We used a machine-learned model to estimate what the named method would give for every value below; these are not calculations or measurements. Some random noise has been added.

With exchange and correlation described by ML-HSE06, the pair stabilization energy (energy saved by combining two neutral defects into a neutral complex) for an extra Al atom between lattice sites in the first coordination shell of the Li_i defect in cubic BN is about 1.64 eV.
Next is monolayer WS2 with the B adatom sitting right next to an adsorbed Pd atom (remark: all defects neutral), where ML-HSE06 puts the pair binding energy at about 1.9 eV.
With the ML-HSE06 functional, the defect-pair binding energy (all species neutral, positive for attraction) for the nearest-neighbour configuration of interstitial Co and the Nb_i defect in SrTiO3 (I4/mcm) works out to 0.8 eV.
For a system consisting of a complex of the In_Hf substitutional defect and H occupying one O site at nearest-neighbour separation in Hf0.5Zr0.5O2 in hafnia's polar orthorhombic form, with Hf and Zr in alternate (001) planes, the ML-HSE06 pair stabilization energy (energy saved by combining two neutral defects into a neutral complex) is 1.4 eV.
Modelling substitutional Si on the O site as a nearest neighbour of Hf on the Ti sublattice in rutile TiO2 with ML-HSE06, one finds that the binding energy (energy released when two neutral defects form a neutral pair) is -0.82 eV.
With ML-HSE06, the neutral-pair binding energy for a pair of adjacent defects in monolayer MoTe2 comprising one Pd atom adsorbed on the sheet and Sb occupying one Mo site is 2.48 eV.
The ML-HSE06 value of the defect binding energy (pair and separate parts all uncharged, positive means bound) for a single P atom replacing Se and the Zn adatom on neighbouring sites in monolayer WSe2 is 2.2 eV.
Within the ML-HSE06 approximation, the defect-pair binding energy for a pair of adjacent defects in WS2 (P63/mmc) comprising the Fe_i defect and one Cl atom in place of a host S atom (remark: all defects neutral) takes the value 0.19 eV.
ML-HSE06 pair binding energy (energy of the isolated neutral defects minus that of the neutral pair) for one Mn atom in an interstitial position as a nearest neighbour of Te on the P sublattice in GaP: 0.0 eV.
Evaluating the defect binding energy (pair and separate parts all uncharged, positive means bound) for the H_O substitutional defect immediately neighbouring P occupying one O site in In2O3 (Ia-3) with ML-HSE06 gives about 0.1 eV.
At the ML-HSE06 level, the defect-pair binding energy for the nearest-neighbour pair of Co on the Ti sublattice and interstitial Al in anatase TiO2 (remark: all defects neutral) is 4.07 eV.
